Approximate values: calculated results with some random noise added.

According to approximate r2SCAN+rVV10 with HSE06 band edges, the conduction band discontinuity ΔEc (positive if higher in SrCuAs) for P63/mmc SrCuAs(10-10) on P213 FeSi(100) equals -0.2 eV.
The value we adopt for the approximate r2SCAN+rVV10 with HSE06 band edges conduction band discontinuity ΔEc (positive if higher in MoTe2) of P63/mmc MoTe2(0001) on Pnma PbCl2(101) is -0.4 eV.
In the case of the orthorhombic Bi2TeO5 (100)/cubic ZnSe (110) interface, the conduction band discontinuity ΔEc (positive if higher in Bi2TeO5) from approximate r2SCAN+rVV10 with HSE06 band edges is about 0.0 eV.
Evaluating the conduction band discontinuity ΔEc (positive if higher in Cu2CdGeS4) for the orthorhombic Cu2CdGeS4 (010)/rhombohedral Bi2Te2Se (0001) interface with approximate r2SCAN+rVV10 with HSE06 band edges gives about 1.2 eV.
